LuVO4(110) [I41/amd] on InSe(0001) [R3m] / ML-r2SCAN+rVV10 with HSE06 band edges / conduction offset (film less substrate): 0.0 eV